Estimates for ideal, clean interfaces

compound, method, remark, result
R32 Ni₃S₂(101̄1) on I4₁md NbP(001), ML-estimated r2SCAN+rVV10, -, work of separation per unit area 3.23 J/m^2
Fd-3m ZrW2(110) on Fm-3m LaMg3(100), ML-estimated r2SCAN+rVV10, -, work of separation per unit area 3.09 J/m^2
P6₃/mmc Er(101̄1) on P6₃/mmc Mo₂GaC(0001), ML-estimated r2SCAN+rVV10, -, work of separation per unit area 3.9 J/m^2
P6/mmm BaAg₅(0001) on P4/nmm PbBrF(001), ML-estimated r2SCAN+rVV10, this method failed a lab check: work of separation, work of separation per unit area 0.44 J/m^2
I4/m Ti₄O₅(100) on C2/m Zn₂V₂O₇(111), ML-estimated r2SCAN+rVV10, this method failed a lab check: work of separation, work of separation per unit area 2.45 J/m^2
Pnma Ni₂Ge(101) on Immm Li₂PdO₂(001), ML-estimated r2SCAN+rVV10, this method failed a lab check: work of separation, work of separation per unit area 0.98 J/m^2
P6₃/mmc AlTi₄N₃(0001) on Pnma LaYO₃(110), ML-estimated r2SCAN+rVV10, this method failed a lab check: work of separation, work of separation per unit area 2.38 J/m^2
P3̄m1 Ta₂C(0001) on F4̄3m GaAs(110), ML-estimated r2SCAN+rVV10, this method failed a lab check: work of separation, work of separation per unit area 2.82 J/m^2
I4/mmm ZrH₂(101) on Pnnm InS(100), ML-estimated r2SCAN+rVV10, this method failed a lab check: work of separation, work of separation per unit area 0.86 J/m^2
P6₃/mmc Re(101̄0) on P4₁32 Ta₃Al₂C(110), ML-estimated r2SCAN+rVV10, -, work of separation per unit area 4.79 J/m^2
CuAu(101)/Na₂O(111) (antifluorite type), ML-estimated r2SCAN+rVV10, this method failed a lab check: a work of adhesion's change between two substrates, interface separation energy 0.64 J/m^2
I4/mcm Zr₂Ni(110) on P3̄m1 Ti₂O(011̄1), ML-estimated r2SCAN+rVV10, -, work of separation per unit area 3.22 J/m^2
TiAl(101)/Li₂O(111) (antifluorite type), ML-estimated r2SCAN+rVV10, this method failed a lab check: a work of adhesion's change between two substrates, interface separation energy 0.81 J/m^2
Ibam SiSe₂(010) on I4̄2d AgGaS₂(101), ML-estimated r2SCAN+rVV10, -, work of separation per unit area 0.34 J/m^2
Pm3̄m HfIr₃(100) on Fm3̄m Yb(100), ML-estimated r2SCAN+rVV10, -, work of separation per unit area 3.49 J/m^2
P6₃/mmc WSe₂(0001) on R3m BaTiO₃(112̄0), ML-estimated r2SCAN+rVV10, -, work of separation per unit area 0.34 J/m^2